At the ML-DFT-r2SCAN level, ScNi2Ga on ZnO(0001) shows a γ_int of -3.10 J/m².